Estimates only: a machine-learned model predicted what each named method would give, and no value below is a calculation or measurement. Some random noise has been added.

Our ML-estimated HSE06 estimate of the pairing energy (isolated neutral defects minus neutral pair, positive if bound) for Ru on the Si sublattice adjacent to one Fe atom in place of a host Si atom in SiGe, ordered as zinc blende (the real alloy is random) is 0.4 eV.
For reference, the ML-estimated HSE06 interstitial-to-cluster binding energy for the Mn interstitial trapped by the CV cluster in Si (remark: all defects neutral) is 4.18 eV.
Here the relaxed film-substrate work of separation for the interface between Ru(0001) and Zr-ended ZrB2(0001) (aluminium diboride structure) containing Mg at a coverage of 0.38 ML (remark: this method has passed no lab check, and failed one on pairs that react) is given by ML-estimated r2SCAN+rVV10 as 2.4 J/m2.
Density functional theory with ML-estimated r2SCAN puts the segregation energy per atom (most stable interface position minus a position inside the semiconductor) for interstitial Zn in the interfacial region of La3Sn7/Ge(001) (remark: an idealized interface) at -1.82 eV.
